Approximate values from a learned model for possibly hypothetical materials

When CaTiO3(001) (Pnma) grown on Ca2Nb2O7(110) (Fd-3m) is calculated with ML-r2SCAN+rVV10 with HSE06 band edges, the ΔEv (CaTiO3 relative to Ca2Nb2O7) is -1.2 eV.
We ran ML-r2SCAN+U on SrCu(PO4)F [P212121] and found that its shear modulus is 43 GPa.